CoMn₂F₁₀ (space group P1̄) / ML-r2SCAN+U and HSE06 / ε(0) 6.15
LiCdAl3Si3O12 (space group R3) / ML-DFT (r2SCAN) / ε(0) 5.81
NbZrPrO₆ (space group P2₁/c) / ML-PBE0 / ε(0) 23.3
WV₂O₇ (space group Cm) / ML-r2SCAN+U and HSE06 / ε(0) 21.9
LuAl6Ni5Bi2IO18 (space group P1) / ML-DFT (r2SCAN) / ε(0) 14.8
RbBrF₆ (space group R3̄) / ML-DFT (r2SCAN) / ε(0) 6.55
TiGeNOF9 (space group R3m) / ML-r2SCAN and HSE06 / ε(0) 5.32
Mg2Ga2Se4S (space group P-3m1) / ML-r2SCAN and r2SCAN+rVV10 / ε(0) 11.1